At the ML-r²SCAN+rVV10 level, a-Si$_{75}$C$_{13}$Mo$_{9}$O$_{3}$ (2.610 g/cm3) (remark: a learned potential made the glass) shows a Young's modulus of 155 GPa. According to ML-r²SCAN+rVV10, amorphous As62Te19Ga19 oxide (remark: a learned potential made the glass) has a Young's modulus of 50.5 GPa. At the ML-r²SCAN+rVV10 level, amorphous 77.6ZrO$_{2}$–17.6Nb$_{2}$O$_{5}$–4.7ZnO (mol%) (remark: a learned potential made the glass) shows a Young's modulus of 120 GPa. According to ML-r²SCAN+rVV10, amorphous 35.9Al$_{2}$O$_{3}$–43.8CaO–20.3Sc$_{2}$O$_{3}$ (mol%) (remark: a learned potential made the glass) has a Young's modulus of 108 GPa. According to ML-r²SCAN+rVV10, amorphous 83SiO$_{2}$–7Sc$_{2}$O$_{3}$–6.4Al$_{2}$O$_{3}$–3.5Ta$_{2}$O$_{5}$ (mol%) (remark: a learned potential made the glass) has a Young's modulus of 70 GPa. At the ML-r²SCAN+rVV10 level, amorphous Sb19Ge10Te37Se34 (remark: a learned potential made the glass) shows a Young's modulus of 18.4 GPa. According to ML-r²SCAN+rVV10, amorphous La79Se21 oxide (remark: a learned potential made the glass) has a Young's modulus of 70 GPa. At the ML-r²SCAN+rVV10 level, amorphous 41.8Lu$_{2}$O$_{3}$–44SiO$_{2}$–14.2TiO$_{2}$ (mol%) (remark: a learned potential made the glass) shows a Young's modulus of 103 GPa. According to ML-r²SCAN+rVV10, a-Ga$_{25}$Zr$_{6}$S$_{69}$ (remark: a learned potential made the glass) has a Young's modulus of 28.4 GPa. According to ML-r²SCAN+rVV10, a-Al$_{0.78}$Ca$_{0.22}$O$_{0.44}$N$_{0.633}$ (remark: a learned potential made the glass) has a Young's modulus of 161 GPa. At the ML-r²SCAN+rVV10 level, amorphous 65SiO$_{2}$–30TiO$_{2}$–5ZnO (mol%) (remark: a learned potential made the glass) shows a Young's modulus of 65 GPa. At the ML-r²SCAN+rVV10 level, amorphous Hf49S51 (remark: a learned potential made the glass) shows a Young's modulus of 116 GPa. At the ML-r²SCAN+rVV10 level, amorphous 89.5TiO$_{2}$–10.5La$_{2}$O$_{3}$ (mol%) (remark: a learned potential made the glass) shows a Young's modulus of 113 GPa. At the ML-r²SCAN+rVV10 level, amorphous 64.9BaO–19.6Bi$_{2}$O$_{3}$–8.1La$_{2}$O$_{3}$–7.4Nb$_{2}$O$_{5}$ (mol%) (remark: a learned potential made the glass) shows a Young's modulus of 39.8 GPa. According to ML-r²SCAN+rVV10, a-Sb$_{32}$Hf$_{16}$Te$_{52}$ (remark: a learned potential made the glass) has a Young's modulus of 27.1 GPa. At the ML-r²SCAN+rVV10 level, amorphous Al69Hf22Cu9 oxide (remark: a learned potential made the glass) shows a Young's modulus of 152 GPa. At the ML-r²SCAN+rVV10 level, a-Ga$_{45}$Si$_{11}$Te$_{44}$ (remark: a learned potential made the glass) shows a Young's modulus of 42.3 GPa. At the ML-r2SCAN meta-GGA level, amorphous Ca36Nb31B23Hf10 (remark: a learned potential made the glass; the modulus is about 15% above a fully relaxed glass's) shows a Young's modulus of 41.8 GPa. According to ML-r²SCAN+rVV10, amorphous Al45Sn41In14 oxide (remark: a learned potential made the glass) has a Young's modulus of 141 GPa. According to ML-r²SCAN+rVV10, a-As$_{4}$Se$_{96}$ (remark: a learned potential made the glass) has a Young's modulus of 11.5 GPa. According to ML-r²SCAN+rVV10, amorphous 87.6PbO–12.4La$_{2}$O$_{3}$ (mol%) (remark: a learned potential made the glass) has a Young's modulus of 35.3 GPa. According to ML-r²SCAN+rVV10, amorphous 74SnO$_{2}$–12ZrO$_{2}$–7SiO$_{2}$–7SrO (mol%) (remark: a learned potential made the glass) has a Young's modulus of 116 GPa. According to ML-r²SCAN+rVV10, a-Ag$_{46}$S$_{54}$ (remark: a learned potential made the glass) has a Young's modulus of 36.1 GPa. According to ML-r2SCAN meta-GGA, a-Si$_{58}$N$_{21}$Zn$_{21}$ (remark: a learned potential made the glass; the modulus is about 15% above a fully relaxed glass's) has a Young's modulus of 104 GPa.